According to ML-r²SCAN, Zr3Ni on top of a-ZrO2, with 4.5 O/nm² at the interface (remark: a learned potential made the glass; this method failed a lab check) has an effective workfunction Φ_eff of 3.59 eV.
According to ML-r²SCAN, crystalline ZrTiN2 on top of a-HfSiO4 (remark: a learned potential made the glass; this method failed a lab check) has an effective workfunction Φ_eff of 3.78 eV.
According to ML-r²SCAN, largely disordered magnesium on top of a-Al2O3 (remark: a learned potential made the glass; this method failed a lab check) has an effective workfunction Φ_eff of 3.30 eV.
At the ML-r²SCAN level, Mo3Ru on top of a-SiO2 (remark: a learned potential made the glass; this method failed a lab check) shows an effective workfunction Φ_eff of 4.10 eV.
At the ML-r²SCAN level, crystalline Mo3AlN4 on top of a-ZrO2 (remark: a learned potential made the glass; this method failed a lab check) shows an effective workfunction Φ_eff of 3.73 eV.
According to ML-r²SCAN, largely disordered BeW on top of a-Al2O3 (remark: a learned potential made the glass; this method failed a lab check) has an effective workfunction Φ_eff of 4.13 eV.
According to ML-r²SCAN, Pt3Ti on top of a-HfSiO4 (remark: a learned potential made the glass; this method failed a lab check) has an effective workfunction Φ_eff of 4.91 eV.
According to ML-r²SCAN, largely disordered Ir3Fe on top of a-HfO2 (remark: a learned potential made the glass; this method failed a lab check) has an effective workfunction Φ_eff of 4.79 eV.